Machine-learning estimates, not calculations

tetragonal TiAl(110) covered by orthorhombic Ir2Si(001) by surrogate r2SCAN+rVV10 → work of separation (WoS) 4.5 J m-2
rhombohedral Bi3Se4(0001) covered by hexagonal MoC(10-10) by surrogate r2SCAN+rVV10 → work of separation (WoS) 0.92 J m-2
B1 KF(100) covered by tetragonal YSi2(001) by surrogate r2SCAN+rVV10 (remark: this method failed a lab check: work of separation) → work of separation (WoS) 0.28 J m-2
P63/mmc Zn(0001) on Pbam Ru5Si3(110) by surrogate r2SCAN+rVV10 → work of separation (WoS) 3.11 J m-2
Au(001)/CaMoO4(112) interface by surrogate r2SCAN+rVV10 (remark: this method failed a lab check: a work of adhesion's change between two substrates) → interfacial cleavage energy 0.59 J m-2
GdFeO3-type SrRuO3(100) covered by tetragonal Zr3Te(110) by surrogate r2SCAN+rVV10 → work of separation (WoS) 4.1 J m-2
CsCl-type TbMg(110) covered by tetragonal V3B2(100) by surrogate r2SCAN+rVV10 → work of separation (WoS) 2.99 J m-2
R-3m Pt2Te3(0001) on P63/m Nb3Se4(11-20) by surrogate r2SCAN+rVV10 → work of separation (WoS) 0.31 J m-2